ML-r²SCAN predicts that Co2Sn2O7 (C2/c) has a valence-band separation E_v1 − E_v2 within the VBM spin channel of 0.011 eV.
ML-r²SCAN+rVV10 predicts that TlGdMo2Se6 (P21/c) has a valence-band separation E_v1 − E_v2 within the VBM spin channel of 0.062 eV.
ML-r²SCAN+U+rVV10 predicts that K2MnBr4 (P21/m) has a valence-band separation E_v1 − E_v2 within the VBM spin channel of 0.012 eV.
ML-r²SCAN+rVV10 predicts that GdSbCl6 (R-3) has a valence-band separation E_v1 − E_v2 within the VBM spin channel of 0.725 eV.
ML-r²SCAN+rVV10 predicts that KCu2RuI8 (P-1) has a valence-band separation E_v1 − E_v2 within the VBM spin channel of 0.046 eV.
ML-r²SCAN+U predicts that Tl2ZnMoO6 (P-1) has a valence-band separation E_v1 − E_v2 within the VBM spin channel of 0.089 eV.
ML-r²SCAN predicts that HgCuF4 (Pnc2) has a valence-band separation E_v1 − E_v2 within the VBM spin channel of 0.013 eV.
ML-r²SCAN+U+rVV10 gives K2VBr4Cl2 (C2/m) a valence-band separation E_v1 − E_v2 within the VBM spin channel of 0.121 eV.
ML-r²SCAN+U gives K2Be3V2O8(OH)2 (C2/m) a valence-band separation E_v1 − E_v2 within the VBM spin channel of 0.009 eV.
ML-r²SCAN+rVV10 predicts that C6H6CeFeO8S (P-1) has a valence-band separation E_v1 − E_v2 within the VBM spin channel of 0.040 eV.
ML-r²SCAN+U predicts that Zn8Cr4Cl6O15F3 (P-1) has a valence-band separation E_v1 − E_v2 within the VBM spin channel of 0.065 eV.
ML-r²SCAN+U predicts that NiMn3Cu2(PO4)6 (P1) has a valence-band separation E_v1 − E_v2 within the VBM spin channel of 0.248 eV.
ML-r²SCAN+U gives CaCo3O(VO4)3 (P21/m) a valence-band separation E_v1 − E_v2 within the VBM spin channel of 0.009 eV.
ML-r²SCAN+rVV10 predicts that CaAl2Cu2Se5 (P21/c) has a valence-band separation E_v1 − E_v2 within the VBM spin channel of 0.016 eV.
ML-r²SCAN+U gives MnAlGeO5 (Pnnm) a valence-band separation E_v1 − E_v2 within the VBM spin channel of 0.005 eV.
ML-r²SCAN+U predicts that Ta2MoCl6 (P42/mbc) has a valence-band separation E_v1 − E_v2 within the VBM spin channel of 0.017 eV.
ML-r²SCAN gives NaEuNi2F8 (I422) a valence-band separation E_v1 − E_v2 within the VBM spin channel of 0.002 eV.
ML-r²SCAN gives BaEuCu2Te2F2 (P4mm) a valence-band separation E_v1 − E_v2 within the VBM spin channel of 0.000 eV.
ML-r²SCAN gives Gd2V2N5 (P1) a valence-band separation E_v1 − E_v2 within the VBM spin channel of 0.226 eV.
ML-r²SCAN+U predicts that Co3C3Br2O9F (Pm) has a valence-band separation E_v1 − E_v2 within the VBM spin channel of 0.016 eV.
ML-r²SCAN+rVV10 predicts that K3Ac2MnO6 (C2/m) has a valence-band separation E_v1 − E_v2 within the VBM spin channel of 0.804 eV.
ML-r²SCAN gives Zn3ZrPu2O9 (P-3m1) a valence-band separation E_v1 − E_v2 within the VBM spin channel of 0.016 eV.
ML-r²SCAN+U gives BiFeVSe5 (P-1) a valence-band separation E_v1 − E_v2 within the VBM spin channel of 0.097 eV.
ML-r²SCAN+U+rVV10 gives FeMoF3 (C2/m) a valence-band separation E_v1 − E_v2 within the VBM spin channel of 0.173 eV.
ML-r²SCAN gives Fr2Rh2US6 (C2/m) a valence-band separation E_v1 − E_v2 within the VBM spin channel of 0.044 eV.
ML-r²SCAN+U+rVV10 gives Cs2InCrCl6 (Fm-3m) a valence-band separation E_v1 − E_v2 within the VBM spin channel of 0.795 eV.
ML-r²SCAN gives Cs4OsO4 (C2/m) a valence-band separation E_v1 − E_v2 within the VBM spin channel of 0.083 eV.
ML-r²SCAN+rVV10 predicts that InCeP2Se6 (P21/c) has a valence-band separation E_v1 − E_v2 within the VBM spin channel of 0.001 eV.
ML-r²SCAN predicts that RaRuO3 (Cmcm) has a valence-band separation E_v1 − E_v2 within the VBM spin channel of 0.015 eV.
ML-r²SCAN+U gives Cs2NiH4 (I4/mmm) a valence-band separation E_v1 − E_v2 within the VBM spin channel of 0.291 eV.
ML-r²SCAN+U predicts that La2ZnMoO6 (P-1) has a valence-band separation E_v1 − E_v2 within the VBM spin channel of 0.017 eV.
ML-r²SCAN+U predicts that Cu2NiB2O6 (P21/c) has a valence-band separation E_v1 − E_v2 within the VBM spin channel of 0.003 eV.